Na3Ni7Al6O24 in Amm2 was studied in ML-r²SCAN, where its effective hole mass equals 6.2 m_e.
Hg0.375Cd0.125Mg0.5Te/Hg0.6875Zn0.3125Te on CdTe(001) was studied in ML-HSE06 with spin–orbit coupling (remark: this method failed a lab check), where its conduction-band offset (Hg0.6875Zn0.3125Te minus Hg0.375Cd0.125Mg0.5Te) equals -0.67 eV.
Within ML-r²SCAN, Ac2NSb in #129 is found to have a shear modulus G of 26.2 GPa.
the In0.125Al0.625Ga0.25N/AlxGa1−xN (x = 0.9375) heterojunction on GaN(10−10) was studied in ML-HSE06 with spin–orbit coupling (remark: this method failed a lab check), where its valence-band offset (In0.125Al0.625Ga0.25N minus Al0.9375Ga0.0625N) equals 0.27 eV.